A fitted model's guesses for possibly hypothetical materials

LaYS2F2 (P-1) by ML-r²SCAN -> bulk modulus 91 GPa
Sc3Cu3Sn2Sb3As5 (Cmce) by ML-r²SCAN -> bulk modulus 78 GPa
ordered Mg0.5Zn0.25Cd0.25Ga2S4 (P21) by ML-r²SCAN+rVV10 -> bulk modulus 46 GPa
Ga2GePo2Br2 (R-3m) by ML-r²SCAN+rVV10 -> bulk modulus 23 GPa
NiMo2Se4Cl2 (P-3m1) by ML-r²SCAN+rVV10 -> bulk modulus 44 GPa
V-Al-Sn compound V6AlSn (Pm-3) by ML-r²SCAN -> bulk modulus 125 GPa
calcium nickel iridium fluoride Ca7NiIr8F48 (P1) by ML-r²SCAN -> bulk modulus 23 GPa
Li-Ti-Mn compound LiTi2Mn (F-43m) by ML-r²SCAN -> bulk modulus 70 GPa
magnesium aluminum titanium oxide MgAl2Ti3O10 (P-1) by ML-r²SCAN -> bulk modulus 198 GPa
rubidium magnesium rhodium fluoride RbMgRhF6 (Imma) by ML-r²SCAN -> bulk modulus 56 GPa
Ta-Ir-Al compound TaIr4Al3 (Im-3m) by ML-r²SCAN -> bulk modulus 266 GPa
Ti4SiBi3 (P63/mmc) by ML-r²SCAN -> bulk modulus 89 GPa
cobalt copper germanide Co2CuGe2 (P-6m2) by ML-r²SCAN -> bulk modulus 164 GPa
Sc-Pd-Al compound Sc6Pd7Al16 (Fm-3m) by ML-r²SCAN -> bulk modulus 121 GPa
rhodium tantalum oxide RhTa2O6 (I41/a) by ML-r²SCAN+U -> bulk modulus 223 GPa
NaAc3Pt8 (R3m) by ML-r²SCAN -> bulk modulus 140 GPa